Moreover, PrP12 has an ML-estimated band gap energy of 0.93 electron volts.

Moreover, KFe5CuHgO3 has an ML-estimated bulk modulus of 81 GPa.

Moreover, Ti2V3O4N has an ML-estimated Young's modulus of 260 GPa.

Moreover, KNaSeO4 has an ML-estimated refractive index n of 1.57.